Surrogate-model predictions

## P63/mmc Hf(10-10) on Pm-3m TiRu(110)
ML-predicted r2SCAN+rVV10 results
W_sep: 4.45 J/m2

## LiZn(100) [Fd-3m] on Hf2Si(001) [I4/mcm]
ML-predicted r2SCAN+rVV10 results
W_sep: 2.65 J/m2